Surrogate-model predictions

ML-r²SCAN+rVV10 gives a film of Mo2N(001) [I41/amd] on MnO2(100) [P42/mnm] (remark: this method failed a lab check: work of separation) a work of separation W_sep of 2.83 J/m^2.

ML-r²SCAN+rVV10 gives Ga(010) on MgCO3(10−14) (calcite structure) (remark: this method failed a lab check: a work of adhesion's change between two substrates) a work of separation W_sep of 0.29 J/m^2.

ML-r²SCAN+rVV10 predicts that a film of TiSi2(010) [Fddd] on BaPdS2(010) [Cmcm] (remark: this method failed a lab check: work of separation) has a work of separation W_sep of 1.33 J/m^2.

ML-r²SCAN+rVV10 gives La(111) deposited on LaInO3(010) (remark: this method failed a lab check: a work of adhesion's change between two substrates) a work of separation W_sep of 3.94 J/m^2.

ML-r²SCAN+rVV10 gives a film of CoPt(101) [P4/mmm] on LuIr2(100) [Fd-3m] a work of separation W_sep of 3.57 J/m^2.

ML-r²SCAN+rVV10 predicts that a film of ScF3(110) [Pm-3m] on La2O3(0001) [P-3m1] has a work of separation W_sep of 1.19 J/m^2.

ML-r²SCAN+rVV10 predicts that a film of YbHg(110) [Pm-3m] on MgTiO3(10-14) [R-3] (remark: this method failed a lab check: work of separation) has a work of separation W_sep of 1.56 J/m^2.

ML-r²SCAN+rVV10 gives a film of BAs(110) [F-43m] on Rb2Se(110) [Fm-3m] a work of separation W_sep of 0.57 J/m^2.

ML-r²SCAN+rVV10 gives a film of SrTiN2(001) [P4/nmm] on Ca4Al6O13(100) [I-43m] a work of separation W_sep of 1.39 J/m^2.

ML-r²SCAN+rVV10 gives P-31m Ta2N(10-10) on Pm-3m CoGa(110) a work of separation W_sep of 3.43 J/m^2.

ML-r²SCAN+rVV10 predicts that a film of PbI2(0001) [P63mc] [4H polytype] on KHoS2(0001) [R-3m] has a work of separation W_sep of 0.18 J/m^2.

ML-r²SCAN+rVV10 gives Mg(0001) deposited on Ta3N5(011) (remark: this method failed its lab check) a work of separation W_sep of 1.33 J/m^2.

ML-r²SCAN+rVV10 predicts that a film of Sb(01-15) [R-3m] on C(0001) [P63/mmc] has a work of separation W_sep of 0.23 J/m^2.

ML-r²SCAN+rVV10 gives a film of Na(110) [Im-3m] on Nb5Si3(100) [I4/mcm] a work of separation W_sep of 1.27 J/m^2.

ML-r²SCAN+rVV10 predicts that a film of Mg(0001) [P63/mmc] on Nb3S4(10-10) [P63/m] has a work of separation W_sep of 1.23 J/m^2.

ML-r²SCAN+rVV10 predicts that a film of TiC(100) [Fm-3m] on NiSb(10-10) [P63/mmc] has a work of separation W_sep of 0.97 J/m^2.